Machine-learning estimates, not calculations

Formula	Functional	Work of separation W_sep [J m⁻²]
VIr3(111) covered by hexagonal C(0001)	estimated r2SCAN+rVV10	0.54
PrOCl(001) covered by Rb2CaH4(001)	estimated r2SCAN+rVV10	0.17
FePt(001) covered by HgPo(100)	estimated r2SCAN+rVV10	2.81
P63/mmc Ti2InN(0001) on Fd-3m LaRh2(100)	estimated r2SCAN+rVV10	4.14